Mg₅CuO₆ -> ML-estimated Young's modulus: 263 GPa